A fitted model's guesses for materials that may not exist

When an indium monovacancy (V<sub>In</sub>) in Ga<sub>4</sub>InSb<sub>5</sub> (#160) (in the growth that favours it most) is calculated with ML-r²SCAN+rVV10 with HSE06 band edges (remark: further charges may be stable), the formation energy with Fermi level in mid gap is 1.68 eV. When the TaN(110)/WSSe monolayer (S side down) junction is calculated with ML-r²SCAN+rVV10 with HSE06 band edges (remark: this method failed a lab check), the electron barrier is 0.46 eV. When La<sub>2</sub>TiAg<sub>3</sub>Zn<sub>4</sub> (#115) is calculated with ML-r²SCAN, the plasma frequency is 2.95 eV. We ran ML-r²SCAN on YbScO<sub>3</sub> (#62) and found that its mean linear thermal expansion at 300 K is 7.4 ppm/K.